Output of a DFT surrogate for known or invented materials (not calculations):

Cu₃TaSe₄(110) (P-43m) deposited on BN(0001) (P6₃/mmc) | ML-r2SCAN+rVV10 (remark: this method failed a lab check) | work of separation: 0.3 J/m²
Ni(100) (Fm-3m) deposited on SiC(110) (F-43m) | ML-r2SCAN+rVV10 (remark: this method failed a lab check) | work of separation: 4.0 J/m²
Zr₉S₂(001) (I4₁/amd) deposited on LaBO₃(100) (Pnma), fit 2 | ML-r2SCAN+rVV10 (remark: this method failed a lab check) | work of separation: 1.7 J/m²
CuInS₂(110) (I-42d) deposited on SnO₂(101) (P4₂/mnm) | ML-r2SCAN+rVV10 (remark: this method failed a lab check) | work of separation: 1.0 J/m²
TiAl(001) (P4/mmm) deposited on Rh(110) (Fm-3m) | ML-r2SCAN+rVV10 (remark: this method failed a lab check) | work of separation: 6.2 J/m²
BaTe(100) (Fm-3m) deposited on Zr(10-10) (P6₃/mmc) | ML-r2SCAN+rVV10 (remark: this method failed a lab check) | work of separation: 1.4 J/m²
AuSn(10-11) (P6₃/mmc) deposited on SrCaSn(100) (Pnma) | ML-r2SCAN+rVV10 (remark: this method failed a lab check) | work of separation: 1.7 J/m²
ThCu₂P₂(0001) (P-3m1) deposited on ThO₂(111) (Fm-3m) | ML-r2SCAN+rVV10 (remark: this method failed a lab check) | work of separation: 0.8 J/m²
Fm-3m LiF(100) on Fd-3m Gd2Sn2O7(110) | ML-r2SCAN+rVV10 (remark: this method failed a lab check) | work of separation: 0.5 J/m²
Im-3m Na(110) on Fd-3m HfMo2(100) | ML-r2SCAN+rVV10 (remark: this method failed a lab check) | work of separation: 1.5 J/m²
Mg(0001) (P6₃/mmc) deposited on RbLaO₂(10-14) (R-3m), fit 2 | ML-r2SCAN+rVV10 (remark: this method failed a lab check) | work of separation: 0.5 J/m²
P-31m PbSb2O6(10-11) on Pnma Ca2Sn(001) | ML-r2SCAN+rVV10 (remark: this method failed a lab check) | work of separation: 2.5 J/m²
V₃Ge(110) (Pm-3n) deposited on ErMg(100) (Pm-3m) | ML-r2SCAN+rVV10 (remark: this method failed a lab check) | work of separation: 3.3 J/m²
MoP(10-10) (P-6m2) deposited on Ca₄Sb₂O(001) (I4/mmm) | ML-r2SCAN+rVV10 (remark: this method failed a lab check) | work of separation: 1.0 J/m²
SnO(001) (P4/nmm) deposited on NaCl(100) (Fm-3m), fit 3 | ML-r2SCAN+rVV10 (remark: this method failed a lab check) | work of separation: 0.2 J/m²
TiN(100) (Fm-3m) deposited on La₂O₃(0001) (P-3m1) | ML-r2SCAN+rVV10 (remark: this method failed a lab check) | work of separation: 1.1 J/m²
In(101) (I4/mmm) deposited on Co₂FeSi(110) (Fm-3m) | ML-r2SCAN+rVV10 (remark: this method failed a lab check) | work of separation: 2.2 J/m²
MgO₂H₂(0001) (P-3m1) deposited on AlF₃(0001) (R-3c) | ML-r2SCAN+rVV10 (remark: this method failed a lab check) | work of separation: 0.2 J/m²
Nb₂Se₃(10-1) (P2₁/m) deposited on LaYO₃(100) (Pnma) | ML-r2SCAN+rVV10 (remark: this method failed a lab check) | work of separation: 0.8 J/m²
Ta₂C(10-10) (P-3m1) deposited on YSi₂(001) (I4₁/amd) | ML-r2SCAN+rVV10 (remark: this method failed a lab check) | work of separation: 4.2 J/m²
PbF₂(110) (Fm-3m) deposited on RbYS₂(10-14) (R-3m) | ML-r2SCAN+rVV10 (remark: this method failed a lab check) | work of separation: 0.8 J/m²
K(110) (Im-3m) deposited on CrSb(10-10) (P6₃/mmc) | ML-r2SCAN+rVV10 (remark: this method failed a lab check) | work of separation: 1.1 J/m²
Cu₂GeS₃(010) (Cc) deposited on InPS₄(100) (I-4) | ML-r2SCAN+rVV10 (remark: this method failed a lab check) | work of separation: 0.4 J/m²
TaB₂(0001) (P6/mmm) deposited on As₂S₃(100) (Pnma) | ML-r2SCAN+rVV10 (remark: this method failed a lab check) | work of separation: 3.3 J/m²
ZnSb₂O₆(100) (P4₂/mnm) deposited on Nd(0001) (P6₃/mmc) | ML-r2SCAN+rVV10 (remark: this method failed a lab check) | work of separation: 5.1 J/m²
SrS(100) (Fm-3m) deposited on Tl₂BeF₄(001) (Pnma) | ML-r2SCAN+rVV10 (remark: this method failed a lab check) | work of separation: 0.6 J/m²
HfSe₂(0001) (P-3m1) deposited on ZrRu(100) (Pm-3m) | ML-r2SCAN+rVV10 (remark: this method failed a lab check) | work of separation: 1.9 J/m²
OsSb₂(101) (Pnnm) deposited on BaTiO₃(110) (P4mm), fit 2 | ML-r2SCAN+rVV10 (remark: this method failed a lab check) | work of separation: 0.9 J/m²
AlF₃(0001) (R-3c) deposited on KrF₂(112) (I4/mmm) | ML-r2SCAN+rVV10 (remark: this method failed a lab check) | work of separation: 1.1 J/m²
YbPd(110) (Pm-3m) deposited on SiO₂(001) (P4₁2₁2) | ML-r2SCAN+rVV10 (remark: this method failed a lab check) | work of separation: 2.7 J/m²
P63/mmc Zr3Al3C5(0001) on Pnnm RuSb2(110) | ML-r2SCAN+rVV10 (remark: this method failed a lab check) | work of separation: 1.9 J/m²
P63/mmc Tm(0001) on I41/amd ZrSiO4(110) | ML-r2SCAN+rVV10 (remark: this method failed a lab check) | work of separation: 2.2 J/m²